* AcLaMgAlO5 (R-3m): ML-DFT (r2SCAN) electronic band gap at the r2SCAN level without SOC 0.65 eV
* Ni7Ga (Fm-3m): ML-DFT (r2SCAN) R(450 nm) 60.9 %
* Fr2RbCrH6 (Fm-3m): ML-DFT (r2SCAN) bandwidth of the spin-wave dispersion 0.58 meV
* Mg4In4GaCoAu4 (C2/m): ML-DFT (r2SCAN) daylight transmittance of a 10 nm film 19.1 %